Calculated results with some random noise added

{"compound": "monoclinic HfO2", "system": "Ti(Hf) diffusing via V(Hf) in charge state -4", "method": "approximate r2SCAN", "rate-limiting migration barrier (along [0 0 1]) [eV]": 2.03}